| Compound | Space group | Case | Theory | Remark | Result |
|---|---|---|---|---|---|
| MnCo2Sn4 | Immm | Vac_Mn⁰ center, Mn-rich | ML-DFT (r2SCAN) | - | formation energy 0.39 eV |
| Y7HfIn8Ga8 | C2/m | (001) surface | ML-DFT (r2SCAN) | - | surface energy 0.97 J/m² |
| GaAs/Hg0.5Zn0.5S interface (substrate: GaAs(001)) | - | - | ML-HSE06 + spin-orbit coupling | this method failed a lab check | electron barrier from the first layer into the second -0.73 eV |
| Tl2In3Ga3Te14 | I-4 | (001) surface | ML-DFT (r2SCAN) | - | surface energy 0.16 J/m² |
| Ca2ZnN2 | I4/mmm | Ca_Zn center | ML-DD-RSH-CAM | further charges may be stable | transition level above valence band (0/-1) 1.91 eV |
| non-crystalline Ga12Ge34Se54 | - | - | ML-DFT (r2SCAN) | a learned potential made the glass | static dielectric constant 15.5 |
| Ni2Ru2Zn15 | R-3m | - | ML-DFT (r2SCAN) | - | predicted band gap 0.00 eV |
| La2Fe3Ga4Si | P-4m2 | - | ML-DFT (r2SCAN) | - | plasma frequency 1.63 eV |
| film of AlF3(01-12) on Ge(100) | - | - | ML-r2SCAN+rVV10 with HSE06 band edges | - | valence offset (film less substrate) -7.25 eV |
| GaAs0.9375P0.0625/AlAs interface (substrate: In0.875Al0.125As(001)) | - | - | ML-HSE06 + spin-orbit coupling | this method failed a lab check | electron barrier from the first layer into the second 0.49 eV |
| RbZrTaTe6Cl12 | P21 | - | ML-hybrid DFT (HSE06) | - | predicted band gap 1.64 eV |
| V2Mn3Ga | Cmmm | - | ML-DFT (PBEsol) | - | predicted band gap 0.00 eV |